ML-HSE06 hybrid DFT predicts that TiGe2MoO8 (space group P3m1) has a high-frequency dielectric constant of 5.01. ML-r2SCAN meta-GGA predicts that Fe8In2Ge (space group Immm) has a Drude plasma frequency of 4.41 eV. ML-r2SCAN meta-GGA gives TiCuP (space group Pnma) (remark: without LO-TO splitting) a top zone-centre optical mode of 383 cm⁻¹. ML-r2SCAN+U gives Fr2MnF5 (space group P4/mmm) a B_0 of 27.7 GPa. ML-HSE06 + SOC gives the GaAs0.5P0.5–GaAs heterointerface on a (001) In0.0625Ga0.9375P substrate (remark: this method failed a lab check) a conduction band lineup (second layer measured from the first layer) of -0.13 eV. ML-r2SCAN meta-GGA gives Ac3AsSe3 (space group Pm-3m) a B_0 of 58 GPa. ML-r2SCAN+rVV10 predicts that the (100) surface of Au2Sn3 (space group Pnma) has a surface energy γ of 0.78 J/m2. ML-r2SCANh predicts that Ge2RuO6 (space group Pbcn) has a static dielectric constant ε_0 of 15.6.